Machine-learning estimates, not calculations

Task: estimate the ML-r2SCAN+rVV10 result for Hf(0001) deposited on GeO$_{2}$(110) (rutile type) (remark: this method failed a lab check: a work of adhesion's change between two substrates).
Answer: work of separation W$_{sep}$ 3.2 J/m2

Task: estimate the ML-r2SCAN+rVV10 result for Cmc21 Bi2GeO5(110) on Pnma SrCO3(100).
Answer: work of separation W$_{sep}$ 0.8 J/m2